Surrogate-model predictions

monoclinic HfO2, interstitial Cu next to interstitial Hf by ML-estimated HSE06 (remark: shallow levels aren't counted) → transition level for +1/0 relative to the VBM 4.71 eV